Compound, Space group, Case, Functional, Remark, Result
RuFe(106) slab, P4/nmm, -, ML-r2SCAN meta-GGA, -, vacuum work function 4.65 eV
NbTa3C3N(110) slab, I4mm, -, ML-DFT (PBEsol), -, specific surface energy 1.70 J/m2
Sn5Nd6Te16S4, Cmcm, -, ML-r2SCAN meta-GGA, -, electron-phonon resistivity at 300 K 76 μΩ·cm
P4/mmm TaRu(101) on P42/mnm SnO2(110), -, -, ML-r2SCAN+rVV10 with HSE06 band edges, this method failed a lab check, n-type Schottky barrier -0.44 eV
CuSe2/CdZnTe2(110) metal-semiconductor junction, -, -, ML-r2SCAN meta-GGA, -, energy per unit interface area 0.25 J/m2
"interface of Si1−xGex (x = 0.40625) with AlAs, coherently strained to (110)-oriented Ge", -, -, ML-HSE06+SOC, this method failed a lab check, conduction band step from the first layer to the second layer 0.20 eV
CaGeN2, P2_12_12_1, N-on-Ge antisite (N_Ge), ML-r2SCAN with HSE06 band edges, further charges may be stable, E(0/+) - E_VBM 1.82 eV
1L MoSi2N4 contacted by IrO2(110), -, -, ML-r2SCAN+rVV10, -, unrelaxed work of separation W_sep 0.51 J/m2